Learned estimates of DFT results for possibly hypothetical materials (not first-principles results).

ML-r²SCAN run on AuTiZr (space group P4/mmm) finished: shear modulus = 53 GPa